Surrogate-model predictions

Crystal & System & Theory & Remark & 0/-1 ionization level above the VBM [eV] \\
\hline
β-Ga2O3 & Fe substituting for Ga next to interstitial N & ML-HSE06 & shallow levels aren't counted & 2.92 \\